Approximate values from a learned model for possibly hypothetical materials (not first-principles results)

Ni(111) on top of Ta2C(01−12) (anti-CdI2 type); ML-r²SCAN+rVV10 (remark: this method failed a lab check); work of separation 4.2 J/m²
tetragonal Hf2MnCo2Pt in P4/mbm; ML-r2SCAN; formation energy -0.5 eV/atom
Zr2N2Te in P21/m, (001) surface; ML-r2SCAN; surface energy 0.6 J/m2
amorphous Ta0.7Si0.18Hf0.12O2.35; ML-r²SCAN with HSE06's shift (remark: a learned potential made the glass; this method failed a lab check); predicted Tauc gap 4.8 eV
film of Fm-3m Au(111) on P-3m1 CaZn2P2(0001); ML-r²SCAN+rVV10 (remark: this method failed a lab check); work of separation 1.3 J/m²
Ba7CdTe7S in Fm-3m; ML-r²SCAN and HSE06; electronic permittivity 5.5
orthorhombic Co5Ge3 in Pbam; ML-r2SCAN; formation energy 0.0 eV/atom
monoclinic MgB42Se17 in P2/m, temperature: 300; ML-r²SCAN+rVV10; mean lattice thermal conductivity with one isotope of each element at 300 K by the Boltzmann equation in r2SCAN 33 W/(m K)
Pnma SrCO3(101) deposited on Pnma LaCrO3(100); ML-r²SCAN+rVV10 with HSE06 band edges; valence offset (film less substrate) -1.6 eV
bilayer Bi3Te4; ML-r²SCAN+rVV10 (remark: this method failed a lab check); work of separation 0.33 J/m²
a-Si0.8Sr0.2O1.8/GaN stack; ML-r²SCAN with hybrid band edges (remark: a learned potential made the glass; this method failed a lab check); electron barrier 3.4 eV
orthorhombic ZrBiSe (011) surface in Immm; ML-r²SCAN+D4; work function 4.5 eV
monoclinic Sr7MgBi4I4 in P21/m; ML-r²SCAN+rVV10; shear modulus 13 GPa
hexagonal RbWO3F in P-6; ML-r2SCAN; electronic permittivity by r2SCAN 3.1
tetragonal Cd2OSe in I-42d, carbon on the oxygen site (CO); ML-HSE06 (remark: further charges may be stable); transition level above valence band (+1/0) 0.7 eV
amorphous Hf88Zr12 oxynitride with 23% N; ML-r²SCAN+rVV10 (remark: a learned potential made the glass); formation energy -3.2 eV/atom
tetragonal GaAlSb2 in P-4m2, silicon on the gallium site (SiGa); ML-r²SCAN+rVV10 with HSE06 band edges (remark: further charges may be stable); transition level above valence band (+1/0) 1.1 eV
interface of CaSnO3 with PbZrO3 on a (001) GdScO3 substrate; an ML model of a dielectric-dependent hybrid with spin–orbit coupling (remark: this method failed a lab check); hole barrier from the first layer into the second -1.6 eV
β-Al1.5Ga0.5O3/β-Al0.75In0.5Ga0.75O3 on β-Ga2O3(010); an ML model of a dielectric-dependent hybrid with spin–orbit coupling (remark: this method failed a lab check); electron barrier from the first layer into the second -1.5 eV
tetragonal Tl2InGaTe4 in P42/mcm; ML-r²SCAN+rVV10; mean lattice thermal conductivity with one isotope of each element at 300 K by the Boltzmann equation in r2SCAN 0.5 W/(m K)
Ta6CaAu in Pm-3; ML-r2SCAN; shear modulus 61 GPa
Zr16Ga4Si9Ge3 in Pm; ML-r2SCAN; resistivity at 300 K 36 μΩ cm
monoclinic CdSc2Te4 in P2; ML-r²SCAN+rVV10; electron effective mass 0.6 m_e
I4/mmm HfH2(101) on Pnma Zr3N4(100); ML-r²SCAN+rVV10 with HSE06 band edges (remark: this method failed a lab check); electron barrier 0.1 eV